## La3Mg7Fe5Cu4Ag2 (R-3m)
ML-r2SCAN results
V/N: 19 Å^3/atom

## LaAgZr3 (Cmcm)
ML-r2SCAN results
V/N: 25 Å^3/atom